None of the values below was calculated or measured; each is a machine-learned estimate of what the named method would yield. Some random noise has been added.

What does ML-HSE06 give for the interstitial trapping energy of the Se4V cluster in germanium after capturing the Cr_i defect (remark: all defects neutral)? 1.7 eV.
We report the ML-HSE06 incremental interstitial binding energy for a complex of one vacancy and four Mg on adjoining lattice sites in Ge after capturing an extra W atom between lattice sites (remark: all defects neutral) as 2.28 eV.
Q: What is the ML-HSE06 pairing energy (isolated neutral defects minus neutral pair, positive if bound) for a substitutional Ta atom in the first coordination shell of substitutional In on the Si site in Si? A: 2.02 eV.
Here the complex binding energy (sum of the two neutral formation energies minus that of the neutral pair) for SiGe, ordered as zinc blende (the real alloy is random) with the Co_i defect sitting right next to the Br_Si substitutional defect is given by ML-HSE06 as 1.3 eV.
